Machine-learning estimates for possibly hypothetical materials (not simulated directly)

Compound	Space group	System	Theory	Remark	Result
Sc3Ti2Se	P-3m1	(10-12) surface	ML-r2SCAN	-	work function 3.36 eV
Al0.84B0.09Si0.07O1.194N0.227 glass	-	-	ML-r2SCAN with HSE06's shift	a learned potential made the glass; this method failed a lab check	predicted Tauc bandgap Eg 5.28 eV
amorphous SiO2/HfO2 with a mixed-oxide dipole layer (50% B, 50% Ta)	-	-	ML-r2SCAN	a learned potential made the glass; this method failed a lab check; the HfO2 is largely crystalline	Vth change -0.218 V
largely disordered Pb3Ru gate on amorphous HfO2	-	-	ML-r2SCAN	a learned potential made the glass	rigid work of separation 0.31 J/m²
Sr2InSbN4	I-42m	-	ML-r2SCAN+rVV10	-	elastic shear modulus 39.9 GPa
HfNiPb	F-43m	Hf on Ni's site, in the growth that favours it most	ML-r2SCAN with HSE06 band edges	further charges may be stable	defect formation enthalpy with the Fermi energy at midgap 3.49 eV
erbium hafnium sulfide Er2HfS5	Pnma	calcium on the erbium site (Ca_Er)	ML-r2SCAN with HSE06 band edges	further charges may be stable; 4f levels left out	E(0/-) - E_VBM 0.06 eV
tetragonal Ba2PbO4(110) grown on tetragonal ZrSiO4(110)	-	-	ML-r2SCAN+rVV10	this method failed a lab check	work of separation W_sep 1.54 J/m²
Y5PtS4	I4/mmm	-	ML-r2SCAN+D4	-	predicted E_gap 0.00 eV
barium strontium gallium selenide BaSrGa2Se5	Pca21	barium vacancy (V_Ba)	ML-HSE06	further charges may be stable	E(+/0) - E_VBM 0.34 eV
YMgZn6	P4/mmm	-	ML-r2SCAN	-	elastic shear modulus 31.7 GPa
Sr-Y-Ir compound Sr3YIr8	R3m	neutral yttrium vacancy (V_Y), Y-rich conditions	ML-r2SCAN	-	energy of formation 3.80 eV
Sr2GaGeN	P21/m	Li on Sr's site	ML-r2SCAN with HSE06 band edges	further charges may be stable	E(0/-) - E_VBM 0.00 eV
niobium monoselenide	Pnma	-	ML-r2SCAN+rVV10	-	ΔEf -0.79 eV/atom
yttrium gallium nickel oxide YGa5Ni2O11	Fd-3m	-	ML-r2SCAN	-	average linear thermal expansion coefficient at 300 K 7.4 ppm/°C
Nb50Sn40O10 glass (at.%, ρ = 2.133 g/cm³)	-	-	ML-r2SCAN+rVV10	a learned potential made the glass	Young's modulus 92 GPa
interface between amorphous Y0.7Ti0.3O1.41N0.16 and Si	-	-	ML-r2SCAN with hybrid band edges	a learned potential made the glass; this method failed a lab check	electron tunneling barrier 1.19 eV
Fe-Rh compound FeRh3	Pm-3m	-	ML-r2SCAN	-	average linear thermal expansion coefficient at 300 K 10.3 ppm/°C
Fr4CuZr2O7	P-1	-	ML-r2SCAN	-	predicted E_gap 1.57 eV
cadmium zirconium nitride CdZrN2	P4/nmm	(111) face	ML-r2SCAN	-	ionization energy 4.24 eV
Zr-Re-Co compound ZrReCo	Imma	(101) face	ML-r2SCAN	-	work function 3.06 eV
cesium gadolinium bismuth oxide Cs3GdBi2O6	P-3m1	-	ML-r2SCAN	-	me* 0.95 m_0
TiTaS2As2	P4mm	-	ML-r2SCAN	-	plasma frequency 3.45 eV
diamond(100)–GdSi interface	-	-	ML-r2SCAN	-	interface energy 3.85 J/m²
Rb2SrI2Cl2	I4/mmm	-	ML-r2SCAN+rVV10	-	ΔEf -2.20 eV/atom
MgAl16In7B7O46	P-1	boron on the aluminum site (B_Al), in the growth environment that most promotes this defect	ML-r2SCAN with HSE06 band edges	further charges may be stable	defect formation enthalpy with the Fermi energy at midgap 1.68 eV
In3GeCN3	Pmn21	(120) surface	an ML model of the study of adsorption in HSE06 (starting from r2SCAN+rVV10's structures)	-	oxygen adsorption energy calculated with the HSE06 hybrid functional 0.80 eV
Al0.71Si0.29O0.69N0.637 glass	-	-	ML-r2SCAN+rVV10	a learned potential made the glass	material density 3.05 g/cc
Al5O6(NdO3)	Cmc21	(110) face	ML-r2SCAN+rVV10	4f levels left out	ionization energy 6.44 eV
calcium zinc oxide CaZn3O4	Pmn21	calcium self-interstitial (Ca_i)	ML-r2SCAN with HSE06 band edges	further charges may be stable	E(+/0) - E_VBM 3.11 eV
Li2AlON (100) surface	Pmmn	-	ML-r2SCAN	-	surface energy per unit area 1.17 J/m²
two-layer CdAlCl4	-	-	ML-r2SCAN+rVV10	this method failed a lab check	ideal work of separation 0.165 J/m²